Estimates for ideal, clean interfaces

We ran ML-predicted r2SCAN+rVV10 on tetragonal TiAl(001) on a cubic VFeSb(110) substrate (remark: this method failed a lab check: work of separation) and found that its ideal work of separation (W_sep) is 4.13 J m⁻².

When I-42d MgSiAs2(100) on Pna21 CdP2(110) is calculated with ML-predicted r2SCAN+rVV10, the ideal work of separation (W_sep) is 1.39 J m⁻².

When I4/mcm Zr2Ni(110) on Fm-3m Ag(100) is calculated with ML-predicted r2SCAN+rVV10, the ideal work of separation (W_sep) is 2.69 J m⁻².

When Pnma IrGe(001) on Pnma Ir3Si4(100) is calculated with ML-predicted r2SCAN+rVV10, the ideal work of separation (W_sep) is 3.81 J m⁻².